{"compound": "orthorhombic La2O4Pb", "space_group": "Pmm2, no. 25", "method": "ML-r2SCAN+U", "remark": "without LO-TO splitting", "ω_max(Γ) [cm⁻¹]": 489}